Rough figures, taken from calculations and perturbed at random.

Question: For the In-vacancy pair (InGa–VO) in β-gallium sesquioxide (C2/m), what is the binding energy (positive if they attract) (between neutral defects) in approximate HSE06? Answer: about -0.02 eV.
Using approximate HSE06, we find that the binding energy (positive if they attract) (between neutral defects) for the C-Sc pair (CO–ScHf) in ordered Hf₀.₅Zr₀.₅O₂ (Pc, ordered arrangement of the alloy atoms) is about 2.1 eV.
The approximate HSE06 value of the binding energy (positive if they attract) (between neutral defects) for the Ge-Sc pair (GeAl–ScAl) in AlN (aluminium nitride) is about 0.20 eV.
Approximate HSE06 puts the binding energy (positive if they attract) (between neutral defects) for the F-Si pair (FC–SiC) in 4H-carborundum at 1.5 eV.
For the binding energy (positive if they attract) (between neutral defects) for the Al-Cl pair (AlZr–ClO) in monoclinic zirconium(IV) oxide, the approximate HSE06 value is about 5.59 eV.
Property: binding energy (positive if they attract) (between neutral defects); system: the C-Mg pair (CSi–MgSi) in 4H-carborundum (P6₃mc); approximate HSE06 value: 0.70 eV.
The value we adopt for the approximate HSE06 binding energy (positive if they attract) (between neutral defects) of the Te–vacancy pair (TeSi–VSi) in Si (elemental silicon) is about 3.43 eV.
In the case of the Al-H pair (Al_Hf–Hᵢ) in ordered Hf₀.₅Zr₀.₅O₂ (Pc, ordered arrangement of the alloy atoms), the binding energy (positive if they attract) (between neutral defects) from approximate HSE06 is about 4.70 eV.
Within the approximate HSE06 approximation, the binding energy (positive if they attract) (between neutral defects) for the Cu-Ga pair (CuGa–GaAs) in GaAs (gallium monoarsenide) (remark: Cu_Ga–Ga_As can rearrange into a lower defect) takes the value 1.89 eV.
With exchange and correlation described by approximate HSE06, the binding energy (positive if they attract) (between neutral defects) for the H-H pair (Hᵢ–Hᵢ) in c-boron monoarsenide is about 2.4 eV.
Evaluating the binding energy (positive if they attract) (between neutral defects) for the F-H pair (Fᵢ–Hᵢ) in monoclinic zirconium(IV) oxide (remark: F_i–H_i can rearrange into a lower defect; the host may rearrange around F_i(0); F_i can rearrange into a lower defect) with approximate HSE06 gives about 4.4 eV.
For the binding energy (positive if they attract) (between neutral defects) for the Re-vacancy pair (ReW–VS) in 2H-tungsten(IV) sulfide (remark: the donor level of Re_W is probably too deep), the approximate HSE06 value is about 1.3 eV.
Note that the approximate HSE06 binding energy (positive if they attract) (between neutral defects) for the Ge-Mg pair (GeZr–MgZr) in m-zirconium(IV) oxide (remark: the host may rearrange around Ge_Zr–Mg_Zr(0)) is 0.79 eV.
The entry for the Ga-Ge pair (GaZr–GeZr) in baddeleyite (zirconium(IV) oxide) records the approximate HSE06 binding energy (positive if they attract) (between neutral defects) as about 0.75 eV.
For the binding energy (positive if they attract) (between neutral defects) for the Mg-O pair (Mg_Zn–Oᵢ) in InGaZnO₄ (indium gallium zinc oxide) (P2/m, ordered arrangement of the alloy atoms), the approximate HSE06 value is about -0.24 eV.
Within approximate HSE06, the binding energy (positive if they attract) (between neutral defects) for the B-N pair (BSi–NC) in zinc-blende carborundum comes to 2.6 eV.
